At the ML-r2SCAN level, BaHgMo2O8 [I-4m2, tetragonal] shows an effective mass of a hole (m*_h) of 3 mₑ.
According to ML-r2SCAN+rVV10, Sr5AlAs11 [P41212, tetragonal] has an effective mass of a hole (m*_h) of 1.9 mₑ.
According to ML-r2SCAN, CsSb2F11 [I41, tetragonal] has an effective mass of a hole (m*_h) of 33 mₑ.
According to ML-r2SCAN, Bi15Sc16AlO48 [R3] has an effective mass of a hole (m*_h) of 5 mₑ.